{"compound": "Ti3MgNd4O12", "space_group": "No. 2", "method": "ML-HSE06", "electronic contribution to the dielectric constant": 4.71}
{"compound": "Ba4As2Se", "space_group": "No. 9", "method": "ML-HSE06", "electronic contribution to the dielectric constant": 7.38}
{"compound": "HfSi2O6", "space_group": "C2/c", "method": "ML-HSE06", "electronic contribution to the dielectric constant": 2.81}
{"compound": "IrNdLaO6", "space_group": "No. 163", "method": "ML-HSE06", "electronic contribution to the dielectric constant": 5.20}
{"compound": "FeNaK2O3", "space_group": "No. 2", "method": "ML-r2SCAN", "electronic contribution to the dielectric constant": 3.10}
{"compound": "SrSb2F8", "space_group": "No. 57", "method": "ML-HSE06", "electronic contribution to the dielectric constant": 2.48}
{"compound": "Ac2SmYB6O15", "space_group": "C2", "method": "ML-r2SCAN", "high-frequency dielectric constant ε∞ (r2SCAN)": 3.21}
{"compound": "Cr2O5 (dichromium pentoxide)", "space_group": "No. 19", "method": "ML-r²SCANh", "electronic contribution to the dielectric constant": 5.66}
{"compound": "Mo3Zn4Sr2Ra3N12", "space_group": "No. 2", "method": "ML-r2SCAN", "high-frequency dielectric constant ε∞ (r2SCAN)": 6.00}
{"compound": "Ni2Fe3Ta3NaO16", "space_group": "No. 2", "method": "ML-r2SCAN", "electronic contribution to the dielectric constant": 8.3}
{"compound": "NaSbO3", "space_group": "Fd-3m", "method": "ML-HSE06", "electronic contribution to the dielectric constant": 3.10}
{"compound": "TiAsO3", "space_group": "Pnma", "method": "ML-HSE06, on the structure from r²SCAN+U", "electronic contribution to the dielectric constant": 5.43}